PtZn [Pnma] | ML-r2SCAN meta-GGA | dielectric loss factor ε″ at 633 nm wavelength 18.7
rhombohedral intermetallic Li2BaZn [R3m, no. 160] | ML-r2SCAN meta-GGA | dielectric loss factor ε″ at 633 nm wavelength 6.2
Ti2PtPdAl2 [P-6m2] | ML-r2SCAN meta-GGA | dielectric loss factor ε″ at 633 nm wavelength 21.3
NiAu14Zn [P4/mmm] | ML-r2SCAN meta-GGA | dielectric loss factor ε″ at 633 nm wavelength 9.0
tetragonal intermetallic V4FeRu5 [P4/mbm, no. 127] | ML-r2SCAN meta-GGA | dielectric loss factor ε″ at 633 nm wavelength 38.4
monoclinic Mg9ZnAgB6Pd [P21/m, no. 11] | ML-r2SCAN meta-GGA | dielectric loss factor ε″ at 633 nm wavelength 17.7
cubic intermetallic ZrFeVIn [F-43m, no. 216] | ML-r2SCAN meta-GGA | dielectric loss factor ε″ at 633 nm wavelength 17.8
monoclinic intermetallic Ti3Hg [C2/m, no. 12] | ML-r2SCAN meta-GGA | dielectric loss factor ε″ at 633 nm wavelength 23.8
V9GaGeSi [Pmm2] | ML-r2SCAN meta-GGA | dielectric loss factor ε″ at 633 nm wavelength 29.8
HfCo2B2 [I4/mmm] | ML-r2SCAN meta-GGA | dielectric loss factor ε″ at 633 nm wavelength 21.5
monoclinic intermetallic Cu3Re2Ni9W2 [C2/m, no. 12] | ML-r2SCAN meta-GGA | dielectric loss factor ε″ at 633 nm wavelength 33.1
AlZr2Ni9 [P-3] | ML-r2SCAN meta-GGA | dielectric loss factor ε″ at 633 nm wavelength 33.9
monoclinic intermetallic SrCa3Cu [P21/m, no. 11] | ML-r2SCAN meta-GGA | dielectric loss factor ε″ at 633 nm wavelength 4.8
orthorhombic intermetallic Sr6Ru5Ga [Cmmm, no. 65] | ML-r2SCAN meta-GGA | dielectric loss factor ε″ at 633 nm wavelength 15.2
tetragonal Pt2MnGe (platinum manganese germanide) [P4/mmm, no. 123] | ML-r2SCAN meta-GGA | dielectric loss factor ε″ at 633 nm wavelength 24.5
monoclinic intermetallic MgLi4Ga3 [C2/m, no. 12] | ML-r2SCAN meta-GGA | dielectric loss factor ε″ at 633 nm wavelength 22.9